tantalum disulfide (0001)/rhombohedral alumina(0001) interface | ML-r2SCAN+rVV10 with HSE06 band edges (remark: this method failed a lab check) | barrier height Φ_Bn 5.6 eV
Sc-Mn-Ga-Fe compound Sc₆Mn₂₈Ga₁₁Fe₅ in P6₃/mmc | ML-DFT-r2SCAN | plasma frequency 1.4 eV
copper zinc germanide CuZn₃Ge in I4/mmm | ML-DFT-r2SCAN | B_0 90 GPa
a-Sb₃₅Si₁₄Se₅₁ | ML-DFT-HSE06 (remark: a learned potential made the glass) | predicted bandgap without tail states 1.9 eV
Zn2SeTe in P-4m2 | ML-r2SCAN, quasi-harmonic to first order | average linear CTE at 300 K (r2SCAN) 8 ×10⁻⁶ K⁻¹
K₅PS(101̄0) in P6₃/mmc | ML-r2SCAN+rVV10 | ionization potential 1.9 eV
Al₂Si₂O₇(010) in Aea2, from the bulk band edges | ML-DFT-r2SCAN | ionization potential 8.5 eV
Rh-Pt compound Rh₃Pt in Fm3̄m, (110) face | ML-DFT-r2SCAN | E_surf 2.4 J/m2
amorphous 59La₂O₃–33Ta₂O₅–8Al₂O₃ (mol%) | ML-r2SCAN+rVV10 (remark: a learned potential made the glass) | elastic modulus (E) 87 GPa
protactinium scandium carbide PaSc₂C₂ in P3̄m1 | ML-DFT-r2SCAN | formation energy from the elements -0.5 eV atom⁻¹
BaPd5Ge2 in Immm | ML-DFT-r2SCAN | formation energy from the elements -0.6 eV atom⁻¹
palladium monotelluride (0001)/t-ZrO₂(001) interface | ML-r2SCAN+rVV10 with HSE06 band edges (remark: this method failed a lab check) | barrier height Φ_Bn 1.7 eV
amorphous 58ZnO–21WO₃–21SiO₂ (mol%) | ML-r2SCAN+rVV10 (remark: a learned potential made the glass) | elastic modulus (E) 64 GPa
thorium uranium thallium sulfide Th₉U₃Tl₄S₈ in P4/mmm | ML-r2SCAN+rVV10 | predicted energy gap 0.0 eV
La3Co2Zn9 in Immm | ML-DFT-r2SCAN | formation energy from the elements -0.2 eV atom⁻¹
Ga₀.₅In₀.₅As/MgS₀.₀₆₂₅Se₀.₃₇₅Te₀.₅₆₂₅ heterostructure on In₀.₂₅Al₀.₇₅Sb(001) | ML-HSE06 with spin–orbit coupling (remark: this method failed a lab check) | ΔE_v (In₀.₅Ga₀.₅As relative to MgS₀.₀₆₂₅Se₀.₃₇₅Te₀.₅₆₂₅) 1.2 eV